Estimates for ideal, clean interfaces

When tetragonal Zr2Ni(101) on a cubic La(100) substrate is calculated with ML-predicted r2SCAN+rVV10, the work of separation is 2.4 J/m².